Within ML-r2SCAN+rVV10, amorphous (Sn0.55Hf0.28Si0.17)O2 (remark: a learned potential made the glass) is found to have a formation energy of -2.46 eV atom⁻¹.
amorphous Al36.3Si5.2B2.2O32.7N23.7 was studied in ML-r2SCAN+rVV10 (remark: a learned potential made the glass), where its formation energy equals -2.31 eV atom⁻¹.